Output of a DFT surrogate.

[ML-r2SCAN+rVV10] NH4O7P2Lu (space group P-1, no. 2): m_h* = 14.4 m_0
[ML-r2SCAN+rVV10] C14H16CdN10O8 (space group P-1): predicted E_g = 3.09 eV
[ML-DFT (PBEsol)] ZnHf3O (space group Cmcm, no. 63): B_0 = 160 GPa
[ML-r2SCAN meta-GGA] Hg2AgBS4 (space group R-3, no. 148): modulus of rigidity (G) = 15.2 GPa
[ML-r2SCAN meta-GGA] SnAg2Te2S (space group Cmc2_1, no. 36), (100) surface: E_vac − E_VBM = 5.19 eV
[ML-HSE06 with spin–orbit coupling] Al0.625Ga0.375As0.8125P0.1875/Hg0.125Mg0.875S on GaAs(001) (remark: this method failed a lab check): valence-band edge of the first layer above that of the second layer = 1.81 eV
[ML-r2SCAN meta-GGA] V12CN3 (space group I4_1/amd, no. 141): predicted E_g = 0.00 eV
[ML-r2SCAN+rVV10] glassy zirconium strontium magnesium oxide (Sr/(Zr+Sr+Mg) = 0.17, Mg/(Zr+Sr+Mg) = 0.12) (remark: a learned potential made the glass): ΔE_f = -3.56 eV per atom
[ML-DFT (PBEsol)] AlTi4P2 (space group Cmcm, no. 63), (023) surface: surface energy σ = 1.92 J m⁻²
[ML-r2SCAN+rVV10] WSnTiO7 (space group P2_1/c, no. 14): predicted E_g = 2.37 eV
[ML-r2SCAN meta-GGA] UBiBaKO7 (space group Ama2, no. 40): isotope-pure κ_ph at T = 300 K, averaged over directions (BTE, r2SCAN) = 2.06 W m⁻¹ K⁻¹
[ML-r2SCAN on a learned potential's paths] NaCuNiSnO4 (space group P2/m), O migration by the vacancy mechanism, charge: -2, path: the easiest: E_m = 1.13 eV
[ML-r2SCAN meta-GGA] Zr2MgN3 (space group Immm, no. 71), (010) surface: surface energy σ = 1.43 J m⁻²
[ML-r2SCAN meta-GGA] Ru5Pt4P2 (space group Pbam, no. 55): plasma frequency = 3.07 eV
[ML-r2SCAN+rVV10] CdSe (space group P3_221, no. 154), Cd–Se antisite pair, charge: 0: formation energy of a close antisite pair = 3.69 eV
[ML-r2SCAN+rVV10] Ta5Se8 (space group P-3m1): B_0 = 77 GPa
[ML-r2SCAN+rVV10 with HSE06 band edges] dimolybdenum nitride (101) (I4_1/amd)/cadmium selenide (110) (F-43m) interface (remark: this method failed a lab check): electron injection barrier = -0.19 eV
[ML-r2SCAN+rVV10] SnCPH3O3 bilayer (remark: this method failed a lab check): work of separation W_sep = 0.205 J m⁻²
[ML-r2SCAN+rVV10] SnNa2Rb2TeSe2 (space group P4/n, no. 85): predicted E_g = 1.86 eV
[an ML model of a dielectric-dependent hybrid with spin–orbit coupling] PbGe0.75Ti0.25O3/calcium zirconate heterostructure (substrate: LaAl0.5Sc0.5O3(001)) (remark: this method failed a lab check): valence-band edge of the first layer above that of the second layer = 1.23 eV
[ML-r2SCAN meta-GGA] Ca2PdLa3Ga4 (space group P-4m2): predicted E_g = 0.00 eV
[ML-HSE06 hybrid DFT] Cu2GaSc2As3Se10 (space group C2/m, no. 12): predicted E_g = 1.10 eV
[ML-r2SCAN meta-GGA] Y3ScSn2 (space group Ibam): predicted E_g = 0.00 eV
[ML-r2SCAN meta-GGA] non-crystalline FeNi (atomic ratio Fe:Ni = 60:40) (remark: a learned potential made the glass): ΔE_f = 0.06 eV per atom